Machine-learning estimates, not calculations

estimated r2SCAN+rVV10 predicts that trigonal PtSe2(0001) deposited on rock-salt HoS(100) has an interfacial work of separation of 1.15 J m⁻².
estimated r2SCAN+rVV10 predicts that tetragonal Ta2Ni(110) deposited on δ-Ni2Si(100) has an interfacial work of separation of 5.07 J m⁻².